Approximate values from a learned model for known or invented materials

The (100) facet of monoclinic Ba₄MgSi₄N₈F₂ (space group P2₁/c) (from the bulk band edges) was studied in ML-r²SCAN, where its IP equals 3.06 eV.
The (10-14) facet of rhombohedral GdLa₃Sr₃O₉ (space group R32) (from the bulk band edges) was studied in ML-HSE06, where its IP equals 4.79 eV.
The (121) surface of La2In2SiGeO10 (space group P-1) (from the bulk band edges) was studied in ML-r²SCAN, where its IP equals 6.94 eV.
The (10-2) facet of monoclinic Ac₃SbO₃ (space group C2/m) (from the bulk band edges) was studied in ML-HSE06, where its IP equals 3.02 eV.
Within ML-HSE06, the (041) facet of orthorhombic ZnLaRbTe₃ (space group Cmcm) (from the bulk band edges) is found to have an IP of 5.20 eV.
Within ML-r2SCAN+U, the (310) facet of orthorhombic neodymium aluminate (space group Pnma) (from the bulk band edges) (remark: 4f levels left out) is found to have an IP of 7.03 eV.
The (012) facet of orthorhombic BeMg₄Sr₆Ge₂N₁₀ (space group Pnma) (from the bulk band edges) was studied in ML-r²SCAN, where its IP equals 2.91 eV.
Within ML-HSE06, the (131) facet of monoclinic Na₄KSbO₅ (space group C2/m) (from the bulk band edges) is found to have an IP of 4.90 eV.
The (110) facet of tetragonal MoGa₂O₆ (space group P4₂/mnm) (from the bulk band edges) was studied in ML-r²SCAN, where its IP equals 7.76 eV.
Within ML-r²SCAN, the (100) facet of monoclinic indium niobate (space group C2/m) (from the bulk band edges) is found to have an IP of 8.53 eV.
The (21-30) surface of LiH (space group P63mc) (from the bulk band edges) was studied in ML-HSE06, where its IP equals 5.82 eV.
The (10-10) facet of hexagonal Pr₄NSe₃Cl₃ (space group P6₃mc) (from the bulk band edges) was studied in ML-HSE06 (remark: 4f levels left out), where its IP equals 6.19 eV.
Within ML-HSE06, the (114) facet of tetragonal Al₃CuS₂Se₂ (space group P-4m2) (from the bulk band edges) is found to have an IP of 5.91 eV.
Within ML-r2SCAN+U, the (11-20) facet of hexagonal MnRaO₃ (space group P6₃/mmc) (from the bulk band edges) is found to have an IP of 6.09 eV.
The (10-1) facet of monoclinic copper(II) chromate (space group P2₁/c) (from the bulk band edges) was studied in ML-HSE06, where its IP equals 8.86 eV.
The (001) facet of monoclinic TiCoLa₂O₆ (space group P2₁/c) (from the bulk band edges) was studied in ML-HSE06, where its IP equals 4.48 eV.